Calculated results with some random noise added

Crystal  Space group  System  Functional  E_b for (Nb_Hf-V_O) (q = 0) formed from Nb_Hf (q = 0) + V_O (q = 0) (positive means attraction) [eV]
monoclinic HfO2  P21/c  V_O–Nb_Hf  approximate hybrid DFT (HSE06)  0.69